- S1 Se2 Zn1 Zr1 [P-3m1], antisite S on the Zr sublattice, at the chemical potential limit most favorable to the defect: ML-r²SCAN+rVV10 with HSE06 band edges (remark: further charges may be stable) formation energy with Fermi level in mid gap 2.39 eV
- Ti₁₅RuN₈ (titanium ruthenium nitride) [Imm2], (010)-oriented surface: an ML model of the study of adsorption in HSE06+D4 (starting from r²SCAN's structures) adsorption energy of Cl by HSE06+D4 -3.22 eV